Compound; Space group; Theory; Remark; Highest optical phonon frequency at Γ [cm-1]
BiAgY; C2/c, No. 15; ML-r2SCAN+rVV10; without LO-TO splitting; 151
MnMg5Te6; Cc, No. 9; ML-r²SCAN; without LO-TO splitting; 274
C14H9BrO3S; P2_1, No. 4; ML-r2SCAN+U; without LO-TO splitting; 3083
MgEuRb2Sb2; P-4m2, No. 115; ML-r2SCAN+rVV10; without LO-TO splitting; 204
InScSiO6; Pnc2, No. 30; ML-r²SCAN; without LO-TO splitting; 963
Na3Be3AsP2; P63/mmc; ML-r²SCAN; without LO-TO splitting; 648
Dy6AlBW2O18; P6_3, No. 173; ML-r²SCAN; without LO-TO splitting; 1086
FeGa8Se7O31; Cc, No. 9; ML-r2SCAN+U; without LO-TO splitting; 949
Zr4O2N3; P-31m; ML-r²SCAN; without LO-TO splitting; 600
CaGa2Se4 (calcium selenogallate); I-4, No. 82; ML-r2SCAN+rVV10; without LO-TO splitting; 270
Cr3Mg2YCsF17; I4/mmm, No. 139; ML-r2SCAN+U; without LO-TO splitting; 652
ThZn4Y2O4S5; Pna2_1, No. 33; ML-r²SCAN; without LO-TO splitting; 602
BaLaNbO5; P212121; ML-r²SCAN; without LO-TO splitting; 814
Sn3FeNa14S15; P-1, No. 2; ML-r2SCAN+rVV10; without LO-TO splitting; 383
Al7Ti3; I4_1/amd, No. 141; ML-r²SCAN; without LO-TO splitting; 400
TiW2O8; F-43m; ML-r2SCANh; without LO-TO splitting; 1086